Machine-learning estimates, not calculations

Within ML-estimated r2SCAN+rVV10, tetragonal BaTiO$_3$ (100) on a rhombohedral KErS$_2$ (0001) substrate is found to have an ideal work of separation (W$_{sep}$) of 0.59 J m⁻².

tetragonal HfO$_2$ (100) on an orthorhombic InI (010) substrate was studied in ML-estimated r2SCAN+rVV10, where its ideal work of separation (W$_{sep}$) equals 0.58 J m⁻².

orthorhombic Fe$_3$Al$_2$Si$_4$ (001) on an orthorhombic V$_3$B$_4$ (112) substrate was studied in ML-estimated r2SCAN+rVV10, where its ideal work of separation (W$_{sep}$) equals 3.83 J m⁻².

L12 ScRh$_3$ (100) on an antiperovskite Ti$_3$AlN (100) substrate was studied in ML-estimated r2SCAN+rVV10, where its ideal work of separation (W$_{sep}$) equals 4.8 J m⁻².

Within ML-estimated r2SCAN+rVV10, P-6m2 WC(11-20) on P-6m2 ZrTe(11-20) is found to have an ideal work of separation (W$_{sep}$) of 2.6 J m⁻².

trigonal Cs$_2$PtC$_2$ (10-10) on a cubic RbAu (110) substrate was studied in ML-estimated r2SCAN+rVV10, where its ideal work of separation (W$_{sep}$) equals 0.34 J m⁻².

Within ML-estimated r2SCAN+rVV10, Pnma Ca2SiO4(100) on P41212 SiO2(100) is found to have an ideal work of separation (W$_{sep}$) of 3.08 J m⁻².

Within ML-estimated r2SCAN+rVV10, P63/mmc Nb2AlC(0001) on Pnma Sr2Ge(010) (remark: this method failed a lab check: work of separation) is found to have an ideal work of separation (W$_{sep}$) of 2.2 J m⁻².